Compound  Symmetry  Functional  Static dielectric constant κ
Ca2BiGaO6  P21/c  ML-HSE06+D3  19.1